Machine-learning estimates, not calculations

Na_Si + V_Si complex in NiSi (orthorhombic) was studied in surrogate r2SCAN, where its migration barrier equals 1.84 eV.
Within ML-estimated HSE06, Ga occupying one P site immediately neighbouring Mn on the In sublattice in zinc-blende InP is found to have a binding energy when E_F lies at mid-gap of 1.01 eV.
A complex of Mn replacing a Ga atom and substitutional Mn on the Ga sublattice in wurtzite GaN (P63mc) was studied in ML-predicted HSE06 (remark: shallow levels aren't counted), where its ε(-1/-2) − E_V equals 2.3 eV.
Within ML-HSE06, a complex of a Sc atom occupying a Si site and Sn at a Si site in β-Si3N4 is found to have a binding energy (positive if they attract) (Sc_Si(0) + Sn_Si(0) → Sc_Si–Sn_Si(0)) of 0.05 eV.
Within ML-HSE06, Al occupying one Si site as a nearest neighbour of a single Ag atom replacing Si in diamond cubic Si (Fd-3m) (remark: shallow levels aren't counted) is found to have a +1/0 thermodynamic level below the CBM of 1.03 eV.
Substitutional C on the Mo site directly beside the Si_Mo substitutional defect in 2H-MoS2 (P63/mmc) was studied in ML-predicted HSE06, where its binding energy (attraction positive) for C_Mo(-1) + Si_Mo(-1) → C_Mo–Si_Mo(-2) equals 0.53 eV.
The F_i-K_i pair in α-Al2O3 was studied in ML-estimated HSE06, where its equilibrium binding energy at the conduction band's bottom equals 0.31 eV.
Al occupying one Zr site next to Mn at an interstitial site in monoclinic ZrO2 (P21/c) was studied in surrogate HSE06 (remark: shallow levels aren't counted), where its thermodynamic +4/+3 level above the valence band equals 0.11 eV.
Arsenic migration by the interstitial mechanism in SiO2 (P3221) (α-quartz, charge 0) was studied in ML-r2SCAN, where its hopping barrier for long-range diffusion equals 0.83 eV.
Within ML-HSE06, P in place of one Hf atom next to Te replacing an O atom in HfZrO4 (Pc) (an ordered alloy) is found to have a charge-neutral pair binding energy of 1.46 eV.
Within surrogate HSE06, Ta interstitial, q = 0 in Si2N2O (Cmc21) (orthorhombic) is found to have a hopping barrier for long-range diffusion of 0.97 eV.
Vacancy-assisted H on Co sites (with V_Co) in fluorite-type CoSi2 was studied in ML-predicted r2SCAN, where its migration barrier equals 2.37 eV.
Within surrogate HSE06, a complex of the Li interstitial and substitutional As on the C site at nearest-neighbour separation in 4H-SiC is found to have a binding energy with the Fermi level at mid-gap of -0.23 eV.
The Ge_Al-W_Al pair in wurtzite AlN was studied in surrogate HSE06 (remark: shallow levels aren't counted), where its thermodynamic +2/+1 level above the valence band equals 3.43 eV.
Fe replacing a Ga atom paired with Mg in place of one Ga atom in zinc-blende GaP was studied in estimated HSE06, where its complex binding energy for total charge -1 equals 0.09 eV.
Diffusing Cr interstitials carrying total charge 0 in SiGe (F-43m) (ordered zinc-blende) was studied in ML-estimated r2SCAN, where its kinetic barrier to long-range diffusion equals 0.82 eV.
Cu on the Al sublattice in the first coordination shell of a single H interstitial in zinc-blende AlAs was studied in ML-predicted HSE06, where its pair binding energy (Cu_Al(-1) + H_i(+1) → Cu_Al–H_i(0)) equals 0.99 eV.
Within ML-estimated HSE06, P on the Ti site beside P in place of one Sr atom in tetragonal SrTiO3 is found to have a binding energy with pair and constituents neutral of 0.78 eV.
One Re atom in place of a host W atom directly beside Ba on the W sublattice in bulk 2H-WSe2 was studied in ML-HSE06, where its binding energy (attraction positive) for Ba_W(-3) + Re_W(0) → Ba_W–Re_W(-3) equals 0.86 eV.
Within ML-HSE06, a tellurium atom occupying an arsenic site beside strontium replacing a gallium atom in CuAu-I ordered InGaAs2 (an ordered alloy) is found to have a binding energy (positive if they attract) (Sr_Ga(-1) + Te_As(+1) → Sr_Ga–Te_As(0)) of 0.37 eV.
Hf atom at an interstitial site in the +4 charge state in SnO (tetragonal) was studied in surrogate HSE06, where its migration energy equals 1.28 eV.
Within ML-estimated HSE06, B on Ga's site next to interstitial Ga in β-Ga2O3 is found to have a binding energy (positive if they attract) (B_Ga(0) + Ga_i(+1) → B_Ga–Ga_i(+1)) of 1.97 eV.
B at a substitutional site neighboring the vanadium interstitial in C (Fd-3m, No. 227) was studied in surrogate hybrid DFT (HSE06) (remark: shallow levels aren't counted), where its transition level above valence band (+1/0) equals 3.24 eV.
The +3 state of I on interstitial sites in hafnon, HfSiO4 was studied in ML-predicted r2SCAN, where its activation energy for migration equals 1.38 eV.